Estimates from a network trained on simulations for materials that may not exist (not simulated directly).

ML-r2SCAN meta-GGA run on InPt2Sr8 (C2/m) finished: ε2^inter(0.5 eV) = 53
ML-r²SCAN with HSE06 band edges run on LiSi3SN5O (R3m), P replacing S (PS) (remark: further charges may be stable) finished: acceptor level (0/-) below Ec = 3.17 eV
ML-r²SCAN+rVV10 run on Rb2SnCl6 (110)/rhombohedral GeTe (11-20) stack finished: interfacial dipole = 0.01 eV
ML-r2SCAN meta-GGA run on Ru5MgBa6K2O20 (P4/mbm) finished: single-crystal elastic constant C12 = 69 GPa
ML-r²SCAN+rVV10 run on In3Fe2As2Pt6S6 (P3m1) finished: bulk modulus −V(∂P/∂V) = 89 GPa
ML-r²SCAN+rVV10 run on P63/mmc Tc(0001) on Fm-3m Ni(100) finished: closest atomic contact across the interface = 2.45 angstrom
ML-r2SCAN meta-GGA run on Be12FeNiRh3 (I4/mmm) finished: ε2^inter(2 eV) = 19.1
ML-r²SCAN with spin–orbit coupling run on VNbO5 (Pnma) finished: Eg (r2SCAN+SOC) = 2.34 eV
ML-r²SCAN+rVV10 and r²SCAN run on Al5AgSe8 (P-42m) finished: maximum d33 over all directions = 2.4 pC/N
ML-r2SCAN meta-GGA run on ordered Ta2.5Nb0.5Mn2 (P4/mmm) finished: product of resistivity and mean free path = 14.1 ×10⁻¹⁶ Ω m²
ML-r2SCAN meta-GGA run on Ga4Cu3Ni (P4/mmm) finished: bulk modulus −V(∂P/∂V) = 130 GPa
ML-r²SCAN+rVV10 run on CH6N5NaO3 (C2/c) finished: gap to the next-higher conduction band = 0.00 eV